These calculated values have been blurred a little, so none is exact.

For a-HfSiO$_{4}$ with a largely disordered AuCa metal gate, with 2 O/nm² at the interface (remark: a learned potential made the glass; doubtful), the Schottky barrier to the valence band at the approximate r2SCAN with HSE06 band edges level of theory is about 5.02 eV.
In the approximate r2SCAN+rVV10 with HSE06 band edges description of an orthorhombic Nb$_{2}$B$_{3}$ (010) contact on cubic chromium nitride (100) (remark: this method failed a lab check: a barrier's change between two metals on one substrate), the Schottky barrier to the valence band is about 1.17 eV.
In this work, the Schottky barrier to the valence band for a titanium disilicide (021) (Cmcm) contact on orthorhombic yttrium scandate (100) (remark: this method failed a lab check: a barrier's change between two metals on one substrate) at the approximate r2SCAN+rVV10 with HSE06 band edges level is 3.7 eV.
For the silicon (111)–Er$_{3}$Si$_{5}$ interface, with segregated F (remark: this method failed its lab check; 4f levels left out), the Schottky barrier to the valence band expected from approximate r2SCAN with HSE06 band edges is 0.70 eV.
Q: What is the approximate r2SCAN with HSE06 band edges Schottky barrier to the valence band for a-HfSiO$_{4}$ with a crystalline TaWN$_{2}$ metal gate (remark: a learned potential made the glass; doubtful)? A: about 4.1 eV.
The approximate r2SCAN with HSE06 band edges functional places the Schottky barrier to the valence band for the aluminum arsenide (110)–trichromium silicide interface (remark: this method failed a lab check: a barrier's change between two contacts on one III–V crystal; this method failed a lab check: a barrier's change between two nitrides or other such compounds on Si or Ge) at about 1.4 eV.
The approximate r2SCAN with HSE06 band edges prediction for the Schottky barrier to the valence band of a-ZrO$_{2}$ with a BaCu metal gate (remark: a learned potential made the glass; doubtful) is about 4.45 eV.
Approximate r2SCAN with hybrid band edges | an a-La$_{0.6}$Zr$_{0.4}$O$_{1.7}$/SiGe$_{3}$ stack (remark: a learned potential made the glass; this method failed its lab check) | VBO (hole barrier) | 1.99 eV
Next is Ti on SiGe(110), where approximate r2SCAN with HSE06 band edges puts the Schottky barrier to the valence band at 0.4 eV.
Based on approximate r2SCAN with HSE06 band edges, the Schottky barrier to the valence band for Ti2N on 4H-SiC(000-1) (remark: this method failed its lab check) is estimated at about 2.03 eV.
Our approximate r2SCAN+rVV10 with HSE06 band edges estimate of the Schottky barrier to the valence band for an orthorhombic Y$_{3}$Ge$_{4}$ (001) contact on hexagonal CaAgAs (10-10) (remark: this method failed a lab check: a barrier's change between two metals on one substrate) is about 0.1 eV.
